Machine-learning estimates, not calculations

ML-estimated r²SCAN+rVV10 predicts that P63/mmc C(0001) on I-42m Cu2CdSiTe4(001) (remark: this method failed a lab check: work of separation) has an interface separation energy of 0.3 J/m^2.